Approximate values from a learned model for known or invented materials (not first-principles results).

With ML-r2SCAN, we obtain for YTaTiAl2SnO11 (space group P1) a predicted volume deformation potential of the minimum direct band gap of -2.5 eV.
With ML-r2SCAN with HSE06 band edges, we obtain for the C(O) defect in LuY3O6 (space group C2) (growth conditions giving the lowest defect formation energy) (remark: further charges may be stable) a formation energy (charge +2, Fermi level at VBM) of -1.9 eV.
Calculations on FeNiF (space group P4/nmm) with ML-r2SCAN yield a root-mean-square Fermi velocity of 2.8 ×10⁵ m/s.
Calculations on AgNiRuZn (space group Cm) with ML-r2SCAN yield a spin polarisation P(EF) of -16 %.
Calculations on CaPdGa6 (space group P4/mmm) with ML-r2SCAN yield a VLT (10 nm film) of 19 %.
Calculations on iron sesquisulfide (Fe2S3) (space group Pbcn) with ML-r2SCAN+U yield an energy separation to the next conduction band of the same spin of 0.0 eV.
Calculations on Ti2V3Mo (space group R-3m) with ML-r2SCAN yield a current spin polarisation P of 2 %.
Calculations on Y2Ni4ZnSi3 (space group P-4m2) with ML-r2SCAN yield an elastic tensor component C12 of 71 GPa.
Calculations on N25H20Cl4O8Cr4Si (space group I-4) with ML-r2SCAN+rVV10 shifted to the HSE06 gap yield a RI at 589 nm (along c) of 1.9.
Calculations on lithium metaarsenate (LiAsO3) (space group R3c) (for T = 300 K) with ML-r2SCAN yield a percentage of κ_lat carried by phonon coherences of 3.
Calculations on Ag3GeF7 (space group Cm) with ML-r2SCAN yield a highest polar LO phonon frequency of 649 cm-1.
Calculations on CaPtAl2 (space group Cmcm) with ML-r2SCAN yield a DOS at the Fermi level of 0.40 per eV per atom.